Surrogate-model predictions

* low quartz (SiO₂), P substitutional on Si neighboring a Na substitutional on Si: surrogate HSE06 pair binding energy (energy released on pairing) for Na_Si (q = 0) + P_Si (q = +1) -> (Na_Si–P_Si) (q = +1) 1.36 eV
* beta-Ga₂O₃, N interstitial neighboring a Te substitutional on O: surrogate HSE06 pair binding energy (energy released on pairing) for Fermi level in the middle of the gap 0.2 eV
* polar orthorhombic HfO₂ [Pca2₁], Te substitutional on O neighboring a Ba substitutional on Hf: ML-HSE06 pair binding energy (energy released on pairing) for Ba_Hf (q = 0) + Te_O (q = +2) -> (Ba_Hf–Te_O) (q = +2) 2.89 eV
* wurtzite ZnO, Se substitutional on O neighboring a Nb substitutional on Zn: surrogate HSE06 pair binding energy (energy released on pairing) for Fermi level in the middle of the gap 0.02 eV
* θ-Al₂O₃ [C2/m], Zn substitutional on Al neighboring a B substitutional on Al: surrogate HSE06 pair binding energy (energy released on pairing) for B_Al (q = +1) + Zn_Al (q = 0) -> (B_Al–Zn_Al) (q = +1) 0.39 eV
* wurtzite GaN [P63mc], I on N's site next to In on Ga's site: surrogate HSE06 pair binding energy (energy released on pairing) for I_N (q = +2) + In_Ga (q = 0) -> (I_N–In_Ga) (q = +2) -0.07 eV
* 4H-SiC [P63mc], Ge on Si's site next to interstitial Co: surrogate HSE06 pair binding energy (energy released on pairing) for Ge_Si (q = 0) + Coᵢ (q = -1) -> (Ge_Si–Coᵢ) (q = -1) 0.06 eV
* h-BN [P63/mmc], vacancy of B next to interstitial Co: surrogate HSE06 pair binding energy (energy released on pairing) for V_B (q = -2) + Coᵢ (q = 0) -> (V_B–Coᵢ) (q = -2) 5.48 eV
* zinc-blende CdTe, In substitutional on Cd neighboring a Be substitutional on Cd: ML-estimated HSE06 pair binding energy (energy released on pairing) for Be_Cd (q = 0) + In_Cd (q = +1) -> (Be_Cd–In_Cd) (q = +1) 0.07 eV
* diamond cubic Si, Pd on a lattice site neighboring Al on a lattice site: ML-estimated HSE06 pair binding energy (energy released on pairing) for neutral pair from neutral constituents 1.27 eV
* α-Ge, Ni interstitial neighboring Si on a lattice site: surrogate HSE06 pair binding energy (energy released on pairing) for Si_Ge (q = 0) + Niᵢ (q = 0) -> (Si_Ge–Niᵢ) (q = 0) 0.1 eV
* hexagonal La₂O₃, Re substitutional on La neighboring a Br substitutional on O: estimated HSE06 pair binding energy (energy released on pairing) for Br_O (q = +1) + Re_La (q = +1) -> (Br_O–Re_La) (q = +2) 0.59 eV
* C [Fd-3m], interstitial C neighboring Si on a lattice site: ML-predicted HSE06 pair binding energy (energy released on pairing) for Si_C (q = 0) + Cᵢ (q = 0) -> (Si_C–Cᵢ) (q = 0) 1.21 eV
* MgO [Fm-3m], Be interstitial neighboring a Ca substitutional on Mg: surrogate HSE06 pair binding energy (energy released on pairing) for Ca_Mg (q = 0) + Beᵢ (q = +2) -> (Ca_Mg–Beᵢ) (q = +2) 0.07 eV
* molybdenite (MoS₂) [P6₃/mmc], O interstitial neighboring a Nb substitutional on Mo: ML-predicted HSE06 pair binding energy (energy released on pairing) for neutral pair from neutral constituents 0.08 eV
* monoclinic ZrO2 [P21/c], Mn on Zr's site next to Zn on Zr's site: ML-HSE06 pair binding energy (energy released on pairing) for Fermi level in the middle of the gap -0.09 eV
* zinc-blende Si₀.₅Ge₀.₅, Cu interstitial neighboring a Be substitutional on Si, ordered alloy: ML-HSE06 pair binding energy (energy released on pairing) for Be_Si (q = -2) + Cuᵢ (q = +1) -> (Be_Si–Cuᵢ) (q = -1) 0.99 eV
* cubic GaAs, Si substitutional on As neighboring a K substitutional on Ga: ML-estimated HSE06 pair binding energy (energy released on pairing) for K_Ga (q = -2) + Si_As (q = -1) -> (K_Ga–Si_As) (q = -3) -0.92 eV